Rough figures, taken from calculations and perturbed at random.

At the approximate r²SCAN+rVV10 with HSE06 band edges level, the valence-band edge of AgGaTe₂ above that of BaTe₂ for chalcopyrite AgGaTe₂ (101) deposited on tetragonal BaTe₂ (100) is about -0.79 eV.
With approximate r²SCAN+rVV10 with HSE06 band edges, the valence-band edge of Ge₄As₂Te₇ above that of BaMg₂Sb₂ for R-3m Ge4As2Te7(0001) on P-3m1 BaMg2Sb2(0001) is -0.6 eV.
According to approximate r²SCAN+rVV10 with HSE06 band edges, the valence-band edge of Mg₂NF above that of BaTiO₃ for I41/amd Mg2NF(001) on P4mm BaTiO3(100) equals about 1.07 eV.
According to approximate r²SCAN+rVV10 with HSE06 band edges, the valence-band edge of ZrO₂ above that of Ag₂ZnSiO₄ for t-ZrO₂ (100) deposited on monoclinic Ag₂ZnSiO₄ (010) equals about -1.1 eV.
For a system consisting of monoclinic SrAl₄O₇ (100) deposited on rhombohedral Sr₃P₂O₈ (0001), the approximate r²SCAN+rVV10 with HSE06 band edges valence-band edge of SrAl₄O₇ above that of Sr₃P₂O₈ is 0.15 eV.
As for P3121 Te(10-10) on P63/mmc InSe(0001), the valence-band edge of Te above that of InSe with approximate r²SCAN+rVV10 with HSE06 band edges comes out at 0.64 eV.
This section concerns hexagonal Si₃N₄ (101̄0) deposited on cubic BAs (110), whose valence-band edge of Si₃N₄ above that of BAs in approximate r²SCAN+rVV10 with HSE06 band edges is about -1.61 eV.
Property: valence-band edge of RbMnF₃ above that of GeTe; system: Pm-3m RbMnF3(100) on Fm-3m GeTe(100); approximate r²SCAN+rVV10 with HSE06 band edges value: about -1.7 eV.
Approximate r²SCAN+rVV10 with HSE06 band edges puts the valence-band edge of Rb₂PtCl₆ above that of GaP for cubic Rb₂PtCl₆ (110) deposited on cubic GaP (110) at about -1.4 eV.
For P213 RuSi(110) on P-4m2 AlInAs2(112) [zincblende (110)], we find the approximate r²SCAN+rVV10 with HSE06 band edges valence-band edge of RuSi above that of AlInAs₂ to be 0.67 eV.
With exchange and correlation described by approximate r²SCAN+rVV10 with HSE06 band edges, the valence-band edge of AlAs above that of BaMg₂As₂ for F-43m AlAs(110) on P-3m1 BaMg2As2(0001) is 0.06 eV.
In the case of tetragonal Ba₄As₂O (001) deposited on cubic GaSb (110), the valence-band edge of Ba₄As₂O above that of GaSb from approximate r²SCAN+rVV10 with HSE06 band edges is -0.02 eV.
For P63/mmc BN(0001) on P3121 BaZnO2(10-10), the valence-band edge of BN above that of BaZnO₂ expected from approximate r²SCAN+rVV10 with HSE06 band edges is about 0.79 eV.
According to approximate r²SCAN+rVV10 with HSE06 band edges, the valence-band edge of ZnSe above that of GaAs for F-43m ZnSe(110) on F-43m GaAs(110) equals about -0.58 eV.
Estimated valence-band edge of AlInAs₂ above that of Ba₄Ta₂O₉ for tetragonal AlInAs₂ (100) [zincblende (110)] deposited on hexagonal Ba₄Ta₂O₉ (101̄0) (approximate r²SCAN+rVV10 with HSE06 band edges): 1.41 eV.
Within approximate r²SCAN+rVV10 with HSE06 band edges, the valence-band edge of GeTe above that of ZrCl₂ for cubic GeTe (100) deposited on rhombohedral ZrCl₂ (0001) comes to 0.5 eV.
We consider orthorhombic CaNb₂O₄ (100) deposited on cubic GaAs (110), for which the approximate r²SCAN+rVV10 with HSE06 band edges valence-band edge of CaNb₂O₄ above that of GaAs is about 0.5 eV.
